# Neural-network predictions for possibly hypothetical materials (not simulated directly)

## Rb₈Co₃O₈ (C2/m, no. 12)
ML-DFT-r2SCAN results
modulus of rigidity: 13.2 GPa

## NaLi₃Ta₂O₅ (I4/mmm, no. 139), (110) surface plane
an ML model of the study of adsorption in HSE06+D4 (starting from r2SCAN+rVV10's structures) results
sulfur adsorption energy E_ads at the HSE06-D4 level: -2.65 eV

## polonium dioxide (C2/m, no. 12)
ML-r2SCAN+rVV10 results
CBM effective mass: 0.53 m_e

## ScH₂/GaN(0001)
ML-r2SCAN with HSE06 band edges results
remark: this method failed a lab check
electron barrier height: 0.62 eV

## Al₃Sc(111) deposited on Si-terminated La₂SiO₅(010)
ML-r2SCAN+rVV10 results
remark: this method failed a lab check
work of separation: 0.96 J/m^2

## BaZr0.5Ti0.5O3/Ba0.5Ca0.5TiO3 on SrZr0.5Hf0.5O3(001)
an ML model of a dielectric-dependent hybrid + SOC results
remark: this method failed a lab check
barrier height for holes going from the first layer to the second layer: -0.35 eV

## In₀.₂₅Ga₀.₇₅As₀.₃₁₂₅P₀.₆₈₇₅/MgS heterojunction, pseudomorphic on GaAs(001)
ML-HSE06 + SOC results
remark: this method failed a lab check
barrier height for electrons going from the first layer to the second layer: 0.45 eV

## Na₄As₂Se₆ (P3̄1m, no. 162)
ML-DFT-HSE06 results
predicted bandgap energy: 2.06 eV

## Cu(Ba) alloy at 750 K
ML-DFT-r2SCAN results
grain-boundary segregation free energy ΔG_seg: -2.28 eV

## Si–Sb–Te–Se glass (5 at.% Si, 47 at.% Sb, 43 at.% Te and 5 at.% Se)
ML-r2SCAN+rVV10 results
remark: a learned potential made the glass
Young modulus: 21.5 GPa

## Si-Ba-O-N glass (cation ratio Si:Ba = 75:25, N/(N+O) = 0.18)
ML-r2SCAN+rVV10 results
remark: a learned potential made the glass
Young modulus: 70 GPa

## C₁₃H₁₆ClN₃O₂S (P1̄, no. 2)
ML-r2SCAN+rVV10 results
CBM effective mass: 7.2 m_e